Surrogate-model predictions for known or invented materials

ML-DFT (r2SCAN) gives a (112) slab of Cu2Be2PbS2Cl2 (I-4m2) a valence band maximum below the vacuum level of 4.94 eV.
ML-DFT (r2SCAN) predicts that a (001) slab of aluminum triazide (Al(N3)3) (Fmm2) has a valence band maximum below the vacuum level of 6.97 eV.